Q: What does ML-r2SCAN+rVV10 shifted to the HSE06 gap give for monoclinic F8H20N2NiO6 (P21/c)?
A: The constringence is 94.

Task: estimate the ML-r2SCAN+rVV10 shifted to the HSE06 gap result for KSrTeI (R3m).
Answer: constringence 14

Q: What does ML-r2SCAN+rVV10 shifted to the HSE06 gap give for C4H14BaN2O7 (P-1)?
A: The constringence is 62.

Task: estimate the ML-r2SCAN+U shifted to the HSE06 gap result for Zn2SiO4 (Fd-3m).
Answer: constringence 58